{"formula": "Zr2CuAu2", "sg": "Cmcm, No. 63", "xc": "ML-r2SCAN meta-GGA", "remark": "probably metallic, and in good metals electrons carry most of the heat", "minimum lattice thermal conductivity [W m-1 K-1]": 0.63}
{"formula": "CaGaF5", "sg": "C2221", "xc": "ML-r2SCAN meta-GGA", "bandgap pressure coefficient αP [meV/GPa]": 62}
{"formula": "C2H5CuClNS(10-10)", "sg": "P31c, No. 159", "case": "from the bulk band edges", "xc": "ML-HSE06 hybrid DFT", "electron affinity (EA) [eV]": 1.9}
{"formula": "Na5Pu4Te", "sg": "I-4m2, No. 119", "xc": "ML-r2SCAN+rVV10", "ρ × λ (best axis) [×10⁻¹⁶ Ω m²]": 66}